None of the values below was calculated or measured; each is a machine-learned estimate of what the named method would yield. Some random noise has been added.

Result for the (V_{O}–Ta_{Zn}) defect complex in indium gallium zinc oxide (InGaZnO4) (P2/m, No. 10, ordered alloy), ML-estimated hybrid DFT (HSE06) level, pairing energy (positive means attraction) for neutral defects: about 0.13 eV.
We consider monolayer MoS2 with a vacant Mo site sitting right next to an added Au atom on top of the layer, for which the ML-estimated hybrid DFT (HSE06) binding energy (cost of moving the two defects far apart, all species neutral) is 2.6 eV.
For a Te–Ti defect pair (Te_As–Ti_Ga) in CuAu-I ordered In0.5Ga0.5As (ordered alloy phase), the ML-estimated hybrid DFT (HSE06) E_b for neutral defects (energy released on pairing) is 0.83 eV.
For the Bi–Pt complex ($\mathrm{Bi_{O}}$–$\mathrm{Pt_{i}}$) in zircon-type HfSiO$_{4}$, the ML-estimated hybrid DFT (HSE06) binding energy E$_{b}$ for neutral pair from neutral constituents (positive = bound) is about 5.64 eV.
The complex binding energy (neutral defects, > 0 is attractive) that ML-estimated hybrid DFT (HSE06) assigns to a Cr-for-Ga substitution complexed with a missing Ga atom in CuAu-I ordered InGaAs2 (ordered mixed crystal) is 0.4 eV.
System: a vacancy of Hf next to Au on Hf's site in HfO2 (Pca21); functional: ML-estimated hybrid DFT (HSE06); E_b (positive means attraction) for neutral defects: 1.0 eV.
Using ML-estimated hybrid DFT (HSE06), we find that the pair binding energy (positive means attraction) for neutral pair from neutral constituents for the (Ni_Ge–C_i) defect complex in rutile germanium dioxide is 2.2 eV.
Our ML-estimated hybrid DFT (HSE06) estimate of the E_bind for neutral pair from neutral constituents (positive means attraction) for the vacancy–Re complex (V(Ga)–Re(Zn)) in Ga1 In1 O4 Zn1 (No. 10, an ordered alloy) is 5.3 eV.
The ML-estimated hybrid DFT (HSE06) functional places the binding energy (positive if they attract) (between neutral defects) for Zr on Sn's site next to interstitial W in alpha-SnO (P4/nmm) at about -0.64 eV.
The entry for As_N-F_N in gallium nitride records the ML-estimated hybrid DFT (HSE06) binding energy (neutral pair from neutral constituents, energy cost of separating the pair) as 0.64 eV.
Applied to a pair made of a N-site vacancy and a Fe-for-B substitution in h-boron nitride (P6_3/mmc, #194), ML-estimated hybrid DFT (HSE06) gives the binding energy for neutral pair from neutral constituents (energy cost of separating the pair) as 3.6 eV.
The table lists the ML-estimated hybrid DFT (HSE06) pairing energy (energy released on pairing) for neutral defects for a Ga monovacancy neighboring a Bi dopant on a Sb site in GaSb as 0.28 eV.
The table lists the ML-estimated hybrid DFT (HSE06) E_bind for neutral pair from neutral constituents (isolated defects minus complex) for Mn replacing W neighboring Cu at an interstitial site (Mn_W–Cu_i) in 2H-WS2 (P63/mmc) as about 1.1 eV.
The ML-estimated hybrid DFT (HSE06) result for the binding energy E_b (neutral defects, energy cost of separating the pair) of the H–Li complex (H_N–Li_Ga) in wurtzite GaN is 2.5 eV.
Modelling the Be–Ta complex (Be$_\text{Ce}$–Ta$_\text{i}$) in fluorite CeO$_2$ with ML-estimated hybrid DFT (HSE06), one finds that the pair binding energy for neutral pair from neutral constituents (energy cost of separating the pair) is 6.73 eV.
ML-estimated hybrid DFT (HSE06) predicts the binding energy (positive if they attract) (between neutral defects) for a fluorine substitutional on oxygen next to manganese at an interstitial site in ZrHfO₄ (#7, atomically ordered alloy) to be 0.3 eV.
